Surrogate-model predictions

With ML-r2SCAN+rVV10, we obtain for Fm-3m Pd(110) on P42/mnm ZnF2(101) (remark: this method failed a lab check: work of separation) an interface separation energy of 0.92 J m⁻².
Calculations on a tetragonal Nb4O5(201)/fluorite-type mercuric fluoride (111) stack with ML-r2SCAN+rVV10 (remark: this method failed a lab check: work of separation) yield an interface separation energy of 3.15 J m⁻².
With ML-r2SCAN+rVV10, we obtain for magnesium(0001)/Sn-terminated strontium stannate (010) (orthorhombic perovskite structure) (remark: this method failed a lab check: a work of adhesion's change between two substrates) a work of interfacial separation per unit area of 2.53 J m⁻².
With ML-r2SCAN+rVV10, we obtain for a hexagonal zinc(0001)/orthorhombic perovskite sodium magnesium fluoride (010) stack (remark: this method failed a lab check: work of separation) an interface separation energy of 0.44 J m⁻².
With ML-r2SCAN+rVV10, we obtain for an orthorhombic chromium monoboride (111)/tetragonal V3B2(110) stack an interface separation energy of 5.35 J m⁻².
Calculations on a fcc rhodium(110)/hexagonal hafnium diboride (11-20) stack with ML-r2SCAN+rVV10 yield an interface separation energy of 5.13 J m⁻².
With ML-r2SCAN+rVV10, we obtain for magnesium(0001)/hafnium oxide (110) (polar orthorhombic hafnia structure) (remark: this method failed a lab check: a work of adhesion's change between two substrates) a work of interfacial separation per unit area of 1.18 J m⁻².
With ML-r2SCAN+rVV10, we obtain for an orthorhombic CaTi2O4(001)/C40 niobium digermanide (0001) stack an interface separation energy of 1.88 J m⁻².